The following values are all machine-learning estimates of the named functional's results, rather than calculations or measurements. Some random noise has been added.

For the interface between Pd(001) and X2 oxyorthosilicate-type Y2SiO5(-111) containing a sheet density of 5.3e14 Mn atoms per cm² (remark: not checked against measurements), the relaxed work of separation (impurity left on the energetically preferred surface) at the ML-predicted r2SCAN level of theory is about 1.28 J/m2.
Property: interstitial detachment energy (cost of moving the added interstitial far from the cluster, all species neutral); system: interstitial Nb bound to the Se3V complex in Si; ML-predicted HSE06 value: about 1.4 eV.
Entry for SrMoO3(110) (cubic perovskite structure) covered first with N at an areal density of 4.5 nm^-2 and then with Pd(001) (remark: not checked against measurements): ML-predicted r2SCAN relaxed work of separation (impurity left on the energetically preferred surface) = 1.14 J/m².
For an interstitial Ti atom located at the Ge(111)/ZrSi boundary (remark: an idealized interface), ML-predicted r2SCAN gives the segregation energy (minimum dopant energy over interface sites minus its energy within the semiconductor) as about -2.9 eV.
In ML-predicted r2SCAN, the work of separation (relaxed, with the impurity staying on whichever surface gives the lower energy) associated with Pd(001)/fluorite-type PbF2(111) with F at a coverage of 0.83 ML between film and substrate (remark: not checked against measurements) is about 0.4 J/m².
ML-predicted r2SCAN minimum segregation energy (interface minus semiconductor interior, at the most favourable site) for a substitutional Ga atom at the interface that Si(110) forms with YRh5 (relaxed from COD 1523668) (remark: an idealized interface): -1.24 eV.
For a system consisting of a complex of one vacancy and two Sn on adjoining lattice sites in silicon with a single Hf interstitial attached, the ML-predicted HSE06 sequential binding energy (energy with which the preformed neutral cluster holds one further neutral interstitial) is about 2.4 eV.
Using ML-predicted HSE06, we find that the neutral-state binding energy for SiGe, ordered as zinc blende (the real alloy is random) containing a vacancy left by a missing Si atom and Se substituting for Ge as nearest neighbours is 2.7 eV.
Entry for substitutional Sn on the Si site at the ScIn3/SiGe(001) interface (remark: an idealized interface): ML-predicted r2SCAN best-site segregation energy (interface minus semiconductor interior) = -0.4 eV.
Within the ML-predicted HSE06 approximation, the association energy (energy released on pairing, with all species neutral) for N occupying one O site paired with O at an interstitial site at nearest-neighbour distance in HfSiO4 takes the value about 1.51 eV.
The ML-predicted r2SCAN functional places the solute segregation energy (energy with the dopant at its preferred interface site less that with it in the semiconductor) for substitutional C on the Si site sitting between the Be (hcp) film and the SiGe(001) surface (remark: an idealized interface) at about -0.7 eV.
With the ML-predicted r2SCAN+rVV10 functional, the relaxed work of separation (cost per unit area of detaching the film, with the impurity on the more favourable face) for the interface between Ni(111) and KTaO3(110) (cubic perovskite structure) containing 0.17 ML of H (remark: this method failed a lab check: a work of adhesion's change between two substrates) works out to 1.0 J/m2.
Applied to the CuPd(110)/LaAlO3(10-14) (rhombohedral perovskite structure) junction incorporating 7.4 atoms of H per square nanometre (remark: not checked against measurements), ML-predicted r2SCAN gives the work of separation (relaxed separated slabs minus the joined interface, per unit area, with the impurity on its preferred side) as 0.84 J/m².
